* film of Ce(111) on N-terminated Ta₂N(112̄1): ML-r2SCAN+rVV10 (remark: this method failed a lab check) work of separation W_sep 3.07 J/m²
* nickel dinitrate (space group P3₂21): ML-r2SCAN+U and HSE06 high-frequency dielectric constant 2.66
* Na1 Pt2 Se3 (space group P3̄m1), N_Se: ML-r2SCAN with HSE06 band edges (remark: further charges may be stable) ε(0/-) − E_v 1.07 eV
* film of Sr(111) on AlF₃(011̄2): ML-r2SCAN+rVV10 (remark: this method failed a lab check) work of separation W_sep 1.19 J/m²
* HfYFe4 (space group F-43m): ML-DFT (r2SCAN) elastic shear modulus 71 GPa
* melt-quenched amorphous Co₃₂B₃₀Fe₂₈Bi₁₀: ML-DFT (r2SCAN) (remark: a learned potential made the glass) volumetric mass density 8.30 g/cm3
* ordered GaTe₀.₂₅Se₀.₇₅ (space group P6₃mc): ML-r2SCAN+rVV10 effective mass of holes 0.36 m_e
* TiTaTe4 (space group P-3m1), (0001) surface: ML-r2SCAN+rVV10 E_surf 0.19 J/m²
* Mo₂N/SiGe(001) interface: ML-r2SCAN with HSE06 band edges (remark: this method failed a lab check) φ_Bn 0.75 eV
* Ca₀.₅Pb₀.₅Sn₀.₇₅Ti₀.₂₅O₃/PbTi₀.₇₅Hf₀.₂₅O₃ heterostructure on Ba₀.₅Sr₀.₅TiO₃(001): an ML model of a dielectric-dependent hybrid + SOC (remark: this method failed a lab check) valence-band offset (Ca₀.₅Pb₀.₅Sn₀.₇₅Ti₀.₂₅O₃ minus PbHf₀.₂₅Ti₀.₇₅O₃) -0.15 eV
* ScNiGa₂/AlGaAs₂(001) interface: ML-r2SCAN with HSE06 band edges (remark: this method failed a lab check) φ_Bn 0.68 eV
* Ga1 Rh1 Ru1 Zr1 (space group F4̄3m): ML-DFT (r2SCAN) elastic shear modulus 100 GPa
* glassy HfO₂-ZrO₂-Ta₂O₅-Al₂O₃ (24.6 mol% ZrO₂, 9.9 mol% Ta₂O₅ and 7 mol% Al₂O₃, balance HfO₂): ML-r2SCAN+rVV10 (remark: a learned potential made the glass) energy of formation -3.53 eV atom⁻¹
* Cl3 Gd1 I3 Li3 (space group R3): ML-r2SCAN+rVV10 estimated bandgap energy 2.58 eV
* B6 Mn20 Pb3 (space group Fm3̄m): ML-DFT (r2SCAN) (remark: without LO-TO splitting) highest optical phonon frequency at Γ 536 cm⁻¹
* Ac5 Ga2 N9 P2 (space group P1̄), calculated at 300 K: ML-DFT (r2SCAN) lattice thermal conductivity κ_l in the absence of isotopic disorder 2.31 W/m·K
* melilite-type Eu₂MnSi₂O₇, neutral v_O, in the oxygen-rich limit: ML-r2SCAN+U formation enthalpy 5.78 eV
* MoO₂(100) (P4₂/mnm)/InP(111)B (F4̄3m) junction, fit 2: ML-r2SCAN+rVV10 (remark: this method failed a lab check) work of separation W_sep 0.78 J/m²
* aluminium iodate(112̄0) surface (space group P6₃): ML-DFT (r2SCAN) E_surf 0.56 J/m²
* Ga2GeSe4 (space group C2/m), (100) surface, from the bulk band edges: ML-r2SCAN+rVV10 VBM depth below vacuum 4.79 eV
* Zn2SbN3 (space group Cmc21), (310) surface, from the bulk band edges: ML-DFT (r2SCAN) VBM depth below vacuum 5.65 eV
* As1 Hf1 K1 Se1(112̄0) surface (space group R3m): ML-r2SCAN+rVV10 VBM depth below vacuum 4.06 eV
* Os(0001) on YVO4(110) (zircon structure): ML-r2SCAN+rVV10 (remark: this method failed a lab check) work of separation W_sep 1.15 J/m²
* glassy SiO₂-doped Al₂O₃ (16.5 mol% SiO₂): ML-r2SCAN+rVV10 (remark: a learned potential made the glass) energy of formation -3.19 eV atom⁻¹
* ordered Mg₀.₂₅Hg₀.₇₅Se (space group P4̄3m), Mg_Se: ML-hybrid DFT (HSE06) (remark: further charges may be stable) ε(+/0) − E_v 0.76 eV
* SrMg(110) (Pm3̄m)/Ba₃GeO(010) (Pnma) junction: ML-r2SCAN+rVV10 (remark: this method failed a lab check) work of separation W_sep 0.87 J/m²
* Co1 La2 Ru1(031) surface (space group Amm2): ML-DFT (r2SCAN) E_surf 0.85 J/m²
* HfWCo4Ge2 (space group R-3m), (11-20) surface: ML-DFT (r2SCAN) workfunction 4.45 eV
* CdPSe2Cl (space group Pnma): ML-r2SCAN+rVV10, without spin-orbit coupling, averaged at 300 K, over all directions avg. m_h* 1.27 m_e
* P3 Pr1 Sr7 (space group P3m1): ML-r2SCAN+rVV10 heat of formation -0.85 eV atom⁻¹
* lead zirconium oxide (space group P2₁/c): ML-r2SCAN+D4 heat of formation -2.71 eV atom⁻¹
* NiO (space group P63mc), Ni migration by the interstitial mechanism, charge: 2, path: the easiest: ML-r2SCAN on a learned potential's paths migration barrier 0.58 eV